Surrogate-model predictions

surrogate r2SCAN+rVV10 gives orthorhombic Fe3Al2Si4(010) on trigonal CaZn2As2(0001) (remark: this method failed a lab check: work of separation) a work of separation of 2 J/m².